NaLuS₂(0001) grown on Sr₃P₄(010) by ML-r²SCAN+rVV10 with HSE06 band edges → barrier height for holes going from the film to the substrate -1.36 eV
face-centered cubic Pd, single tellurium impurity atom by ML-r2SCAN meta-GGA → ΔH_sol (elemental solute reference) -0.84 eV
SiGe(110) grown on Ho₂O₂Se(0001) by ML-r²SCAN+rVV10 with HSE06 band edges (remark: 4f levels left out) → barrier height for holes going from the film to the substrate 1.48 eV
DyRh₂Si₂ (0 0 1) (P4/nmm) by ML-DFT (PBEsol) → work function Φ 3.16 eV
a-HfO₂–crystalline IrNi interface by ML-r2SCAN meta-GGA (remark: a learned potential made the glass; this method failed a lab check) → EWF 4.89 eV
RuSeBr₂ bilayer by ML-r²SCAN+rVV10 (remark: this method failed a lab check) → work of separation W_sep 0.264 J/m²
trigonal La₂O₃(011̄1)/Pd₃Sn(111) junction by ML-r²SCAN+rVV10 (remark: this method failed a lab check) → W_sep 1.12 J/m²
zinc-blende CdO (1 1 0) by ML-RPBE → E_ad of H using RPBE -0.44 eV
Bi₂O₂Se(101) contacted by TiSi(110), coincidence cell 4 by ML-r²SCAN+rVV10 with HSE06 band edges (remark: this method failed a lab check) → n-type SBH -0.61 eV
VZn3In8Ru4 (R-3m) by ML-HSE06 hybrid DFT → estimated E_gap 0.00 eV
amorphous silicon lanthanum magnesium titanium oxynitride (Si₀.₃₈La₀.₂₈Mg₀.₂₈Ti₀.₀₆O₀.₉₉₈N₀.₃₈₈) by ML-r2SCAN meta-GGA (remark: a learned potential made the glass) → estimated band gap E_g including band-tail states 2.73 eV
Ca₀.₅Pb₀.₅Zr₀.₅Sn₀.₅O₃/LaAlₓLu₁₋ₓO₃ (x = 0.75) interface on AgNbO₃(001) by an ML model of a dielectric-dependent hybrid+SOC (remark: this method failed a lab check) → barrier height for electrons going from the first layer to the second layer 0.95 eV
Sr₃La₃ZnSe₈ (R3̄m) by ML-r²SCAN+rVV10 → estimated E_gap 0.00 eV
BaₓCa₁₋ₓZrO₃ (x = 0.5)/SrHfO₃ interface on PbZr₀.₅Ge₀.₅O₃(001) by an ML model of a dielectric-dependent hybrid+SOC (remark: this method failed a lab check) → barrier height for electrons going from the first layer to the second layer 0.81 eV
Pd in Al at 550 K by ML-r2SCAN meta-GGA → segregation free energy at grain boundaries (ΔF_seg) -0.38 eV
RuGe (P2₁3), Al_{Ge} defect, in the growth that favours it most by ML-r²SCAN with HSE06 band edges (remark: further charges may be stable) → energy of defect formation with the Fermi level at the gap centre 0.22 eV
ZnₓCd₁₋ₓS (x = 0.5)/AlP₁₋ₓSbₓ (x = 0.875) interface on InP(001) by ML-HSE06+SOC (remark: this method failed a lab check) → barrier height for holes going from the first layer to the second layer -1.69 eV
TcSi on amorphous ZrO2 by ML-r2SCAN meta-GGA (remark: a learned potential made the glass; this method failed a lab check) → EWF 4.13 eV
amorphous Si₀.₅₇Se₀.₂₇S₀.₁Ge₀.₀₆ by an ML model of a learned potential → density (d) 3.25 g/cm³
ScZn₁₂ on ZnTe(001) by ML-r2SCAN meta-GGA → interfacial energy σ 0.67 J/m²
Sc₃NiGaS₇ (P6₃) by ML-r2SCAN meta-GGA → hole effective mass m_h* 1.93 m₀
SrCa3Ga4O12 (Im-3) by ML-HSE06 hybrid DFT → estimated E_gap 0.00 eV
SmSI (R-3m) by ML-r²SCAN and r²SCAN+rVV10 → ε_inf 4.78
La₃CuO₅ (P6₃/mmc) by ML-HSE06+SOC → electron effective mass 1.09 m₀